Rough figures, taken from calculations and perturbed at random.

The approximate HSE functional places the E_b (isolated defects minus complex) for n-type limit, E_F = E_c for a Ni interstitial defect paired with a substitutional Sn atom in Si (remark: Sn_Si–Ni_i(0) is lower with its parts further apart) at -0.03 eV.
For a system consisting of Te on Si's site next to interstitial O in diamond cubic Si (Fd-3m), the approximate HSE E_b (isolated defects minus complex) for p-type limit, E_F = E_v is 0.36 eV.
Q: What is the approximate PBE0 E_b (isolated defects minus complex) for (W_{Hf}-V_{O})^-1 formed from W_{Hf}^-1 + V_{O}^0 for the O vacancy paired with a W substitutional on Hf in baddeleyite-type HfO2? A: 0.91 eV.
The approximate HSE E_b (isolated defects minus complex) for n-type limit, E_F = E_c for As on Ge's site next to Sb on Ge's site in diamond-cubic Ge (Fd-3m) is 0.38 eV.
For a system consisting of a H interstitial defect paired with a Mg substitutional on Si in β-Si3N4, the approximate r²SCAN E_b (isolated defects minus complex) for (Mg_{Si}-H_{i})^-3 formed from Mg_{Si}^-2 + H_{i}^-1 is -0.9 eV.
Checked the approximate HSE E_b (isolated defects minus complex) for (Y_{Hf}-Y_{Hf})^-2 formed from Y_{Hf}^-1 + Y_{Hf}^-1 for an Y substitutional on Hf paired with an Y substitutional on Hf in HfZrO4 (Pc, alloy in an ordered configuration) and got 0.0 eV.
Approximate HSE | a Ti substitutional on Mg paired with a B substitutional on Mg in MgO (remark: B_Mg–Ti_Mg can rearrange into a lower defect) | E_b (isolated defects minus complex) for p-type limit, E_F = E_v | about 0.54 eV
Property: E_b (isolated defects minus complex) for (Zr_{Y}-V_{Y})^+2 formed from Zr_{Y}^+1 + V_{Y}^+1; system: the Y vacancy paired with a Zr substitutional on Y in cubic Y2O3 (remark: the host may rearrange around Zr_Y–v_Y(+2); the host may rearrange around v_Y(+1)); approximate r²SCAN value: about -0.10 eV.
Within approximate PBE0, the E_b (isolated defects minus complex) for (Al_{Si}-N_{O})^+4 formed from Al_{Si}^-1 + N_{O}^+5 for a N substitutional on O paired with an Al substitutional on Si in zircon-type ZrSiO4 (remark: Al_Si–N_O(+4) has rearranged away from the named sites; N_O(+5) can rearrange into a lower defect; N_O(+5) may not be converged; the host may rearrange around N_O(+5)) comes to about 4.2 eV.
Approximate r²SCAN | a C substitutional on N paired with a Be substitutional on B in cubic BN | E_b (isolated defects minus complex) for (Be_{B}-C_{N})^-2 formed from Be_{B}^-1 + C_{N}^-1 | about -1.96 eV
The approximate HSE data give the E_b (isolated defects minus complex) for n-type limit, E_F = E_c for N on Se's site next to O on Se's site in 2H-WSe2 (P63/mmc) as 0.12 eV.
For the E_b (isolated defects minus complex) for E_F = E_v + E_g/2 of a S substitutional on C paired with a Ge substitutional on Si in 4H-SiC, approximate HSE yields -0.21 eV.
The short answer is that the approximate HSE E_b (isolated defects minus complex) for (Al_{Si}-Pt_{Si})^0 formed from Al_{Si}^-1 + Pt_{Si}^+1 for a substitutional Pt atom paired with a substitutional Al atom in Si is 0.68 eV.
For the E_b (isolated defects minus complex) for p-type limit, E_F = E_v of C on S's site next to W on Mo's site in 2H-MoS2 (P63/mmc), approximate HSE yields about -0.07 eV.
Going by approximate HSE, the E_b (isolated defects minus complex) for (C_{O}-F_{O})^0 formed from C_{O}^-1 + F_{O}^+1 for C on O's site next to F on O's site in alpha-Al2O3 (R-3c) should be about 0.7 eV.
Note that the approximate HSE E_b (isolated defects minus complex) for p-type limit, E_F = E_v for the B vacancy paired with antisite N on the B sublattice in hexagonal BN (remark: N_B–v_B(+3) can rearrange into a lower defect; a lower state of N_B–v_B(+3) may be missing; N_B–v_B(+3) may not be converged; N_B(+2) may not be converged; v_B can rearrange into a lower defect) is 3.9 eV.
The approximate HSE number for the E_b (isolated defects minus complex) for Fermi level at the host's own trapped hole's level of a Ti substitutional on Zr paired with a Ca substitutional on Zr in baddeleyite (ZrO2) (remark: the host may rearrange around Ca_Zr–Ti_Zr(+1); a lower state of Ca_Zr–Ti_Zr(+1) may be missing; the host may rearrange around Ca_Zr(0); the host may rearrange around Ti_Zr(+2)) is 0.5 eV.
Within approximate HSE, the E_b (isolated defects minus complex) for (C_{Si}-C_{Si})^0 formed from C_{Si}^0 + C_{Si}^0 for antisite C on the Si sublattice paired with antisite C on the Si sublattice in beta-SiC comes to about 0.08 eV.
